Surrogate-model predictions

surrogate r2SCAN+rVV10 gives a film of Si2N2O(100) [Cmc21] on Sr3P2O8(01-12) [R-3m] a work of separation of 2.18 J/m2. surrogate r2SCAN+rVV10 predicts that a film of Al(111) [Fm-3m] on Cr3C2(001) [Pnma] has a work of separation of 3.94 J/m2. surrogate r2SCAN+rVV10 gives P4/nmm BaHBr(001) on I23 Bi12SiO20(100) a work of separation of 0.43 J/m2. surrogate r2SCAN+rVV10 gives a film of Pt(100) [Fm-3m] on Cu2ZnSnS4(001) [I-4] (remark: this method failed a lab check: work of separation) a work of separation of 2.24 J/m2. surrogate r2SCAN+rVV10 gives a film of ZrSe2(0001) [P-3m1] on LuNbO4(110) [C2/c] a work of separation of 0.46 J/m2. surrogate r2SCAN+rVV10 predicts that a film of TiB(001) [Pnma] on InP(110) [F-43m] (remark: this method failed a lab check: work of separation) has a work of separation of 2.27 J/m2. surrogate r2SCAN+rVV10 predicts that Pnma Ca2GeO4(010) on Pna21 CdP2(110) has a work of separation of 1.08 J/m2. surrogate r2SCAN+rVV10 gives Pnma CoB(110) on P63/mmc Re(0001) a work of separation of 4.99 J/m2. surrogate r2SCAN+rVV10 gives a film of YGa2(10-11) [P6/mmm] on ZnCN2(110) [I-42d] (remark: this method failed a lab check: work of separation) a work of separation of 0.84 J/m2. surrogate r2SCAN+rVV10 predicts that I4/mmm TaNi2(001) on Immm V3B4(001) has a work of separation of 4.99 J/m2. surrogate r2SCAN+rVV10 gives a film of PbO(100) [Pbcm] on NaBiO3(0001) [R-3] a work of separation of 0.4 J/m2. surrogate r2SCAN+rVV10 predicts that a film of YSb(100) [Fm-3m] on BP(100) [F-43m] (remark: this method failed a lab check: work of separation) has a work of separation of 1.95 J/m2. surrogate r2SCAN+rVV10 predicts that a film of InBr(010) [Cmcm] on ZnSb(001) [Pbca] has a work of separation of 0.31 J/m2. surrogate r2SCAN+rVV10 gives a film of Ta5B6(010) [Cmmm] on MgB2(0001) [P6/mmm] a work of separation of 5.38 J/m2. surrogate r2SCAN+rVV10 gives a film of ZrGe2(001) [Cmcm] on DyH2(110) [Fm-3m] a work of separation of 1.6 J/m2. surrogate r2SCAN+rVV10 gives Cmcm DyCl3(001) on Fm-3m HgF2(100) a work of separation of 0.6 J/m2. surrogate r2SCAN+rVV10 predicts that a film of Cu3TaSe4(100) [P-43m] on NdS2(100) [P21/c] has a work of separation of 0.93 J/m2. surrogate r2SCAN+rVV10 gives a film of TiSe2(0001) [P-3m1] on ScB2(10-11) [P6/mmm] a work of separation of 1.17 J/m2. surrogate r2SCAN+rVV10 gives a film of ZrNi3(10-10) [P63/mmc] on Nb(110) [Im-3m] a work of separation of 4.5 J/m2. surrogate r2SCAN+rVV10 predicts that a film of SiC2N4(110) [Pn-3m] on ZnGeP2(110) [I-42d] has a work of separation of 0.41 J/m2. surrogate r2SCAN+rVV10 predicts that a film of ErMg(110) [Pm-3m] on Lu2WO6(001) [P2/c] (remark: this method failed a lab check: work of separation) has a work of separation of 2.91 J/m2. surrogate r2SCAN+rVV10 gives a film of CsO(010) [Immm] on BN(0001) [P63/mmc] a work of separation of 0.32 J/m2. surrogate r2SCAN+rVV10 gives a film of TmIn3(110) [Pm-3m] on Co(111) [Fm-3m] a work of separation of 2.63 J/m2. surrogate r2SCAN+rVV10 gives a film of NiF2(100) [P42/mnm] on HfO2(001) [Pbca] a work of separation of 1.74 J/m2.